At the ML-r2SCAN+rVV10 level, LaAuIn [P6_3/mmc, #194] shows a width of the photon-energy range with hyperbolic dispersion of 0.00 eV.
At the ML-DFT (r2SCAN) level, SrRu2NiSn [I4mm, #107] shows a width of the photon-energy range with hyperbolic dispersion of 0.00 eV.
According to ML-DFT (r2SCAN), Ba2Au3Ge [Pmm2, #25] has a width of the photon-energy range with hyperbolic dispersion of 0.00 eV.
At the ML-DFT (r2SCAN) level, Y8PtAs4S3 [R-3m, #166] shows a width of the photon-energy range with hyperbolic dispersion of 0.00 eV.